Surrogate-model predictions

Task: estimate the ML-r²SCAN+rVV10 result for a half-Heusler NbFeSb(110)/orthorhombic LaYO3(100) junction.
Answer: W_sep 2.1 J/m^2

Task: estimate the ML-r²SCAN+rVV10 result for P3112 V6C5(0001) on Im-3m Na(111).
Answer: W_sep 1.5 J/m^2

Task: estimate the ML-r²SCAN+rVV10 result for a hexagonal Zr5Al3C(10-10)/hexagonal Zr3Al3C5(0001) junction.
Answer: W_sep 2.6 J/m^2

Task: estimate the ML-r²SCAN+rVV10 result for a cubic PtAl(110)/sillenite-type Bi12SiO20(110) junction (remark: this method failed a lab check: work of separation).
Answer: W_sep 2.2 J/m^2

Q: What does ML-r²SCAN+rVV10 give for a hexagonal BaAg5(10-10)/orthorhombic TcP3(100) junction (remark: this method failed a lab check: work of separation)?
A: The W_sep is 1.5 J/m^2.

Task: estimate the ML-r²SCAN+rVV10 result for a hexagonal MgB2(0001)/trigonal Ti6O(0001) junction.
Answer: W_sep 8.8 J/m^2

Task: estimate the ML-r²SCAN+rVV10 result for I-42m Cu2ZnGeS4(103) on Pnma TcP3(100).
Answer: W_sep 1 J/m^2

Q: What does ML-r²SCAN+rVV10 give for Fm-3m ScS(100) on F-43m BN(100) (remark: this method failed a lab check: work of separation)?
A: The W_sep is 2.5 J/m^2.

Q: What does ML-r²SCAN+rVV10 give for a delafossite PtCoO2(01-12)/orthorhombic Au2O3(100) junction (remark: this method failed a lab check: work of separation)?
A: The W_sep is 1.9 J/m^2.

Q: What does ML-r²SCAN+rVV10 give for P4/mmm BaNb4O6(001) on F-43m CdSe(100) (remark: this method failed a lab check: work of separation)?
A: The W_sep is 1.2 J/m^2.

Task: estimate the ML-r²SCAN+rVV10 result for Cmcm Hf3AlN(021) on Fm-3m ThSe(100).
Answer: W_sep 1.8 J/m^2

Q: What does ML-r²SCAN+rVV10 give for an A15 Cr3Si(100)/face-centered cubic Al(100) junction?
A: The W_sep is 3.5 J/m^2.

Q: What does ML-r²SCAN+rVV10 give for a β-BeO2H2(001)/tetragonal MgH2(100) junction?
A: The W_sep is 1.1 J/m^2.

Task: estimate the ML-r²SCAN+rVV10 result for P4/mmm SrNb4O6(001) on P63/mmc Lu(0001).
Answer: W_sep 2.5 J/m^2

Task: estimate the ML-r²SCAN+rVV10 result for a marcasite-type NiSb2(010)/eulytine-type Bi4Ge3O12(110) junction (remark: this method failed a lab check: work of separation).
Answer: W_sep 0.7 J/m^2

Q: What does ML-r²SCAN+rVV10 give for Pm-3m Sc3InN(110) on Fd-3m ZrW2(110)?
A: The W_sep is 3 J/m^2.